At the ML-r2SCAN+rVV10 level, amorphous Al87Ti9Ta4 oxide (remark: a learned potential made the glass) shows a Young's modulus of elasticity of 158 GPa. At the ML-r2SCAN+rVV10 with HSE06 band edges level, PtGeSe(010) with a Ti3Al(0001) overlayer (remark: this method failed a lab check) shows a ΦBn of 0.23 eV.